Estimated by a model fitted to DFT

With surrogate r²SCAN, we obtain for diffusion of the I_O-Vac_O complex in polar orthorhombic hafnium dioxide (Pca21) (charge state +3) a migration barrier of 2.1 eV. Calculations on a substitutional barium impurity at the aluminum site next to a substitutional fluorine impurity at the oxygen site in theta-aluminium oxide with estimated HSE yield an association energy (E_F at the CBM, energy released on pairing) of 1.17 eV.